Values estimated by a neural network for possibly hypothetical materials (not calculations).

Compound	Space group	Case	Theory	Remark	Result
CaAl2F8	C2	-	ML-r²SCAN+U and HSE06	-	static dielectric constant κ 5.38
amorphous Hf0.61Si0.29Al0.1O1.19N0.51	-	-	ML-r²SCAN with HSE06's shift	a learned potential made the glass; this method failed a lab check	estimated optical gap E_opt from Tauc extrapolation 4.07 eV
Ru2GeSi	Fm-3m	-	ML-r2SCAN	-	estimated band gap Eg 0.00 eV
β-Be(OH)2	-	Va_O^{×} defect, O-rich conditions	ML-r2SCAN	-	E_form 4.74 eV